Properties predicted by machine learning for real and hypothetical materials:

ML-r²SCAN+rVV10 run on Al27BiP26 (space group F-43m), (110) surface, from the bulk band edges finished: ionisation energy = 5.74 eV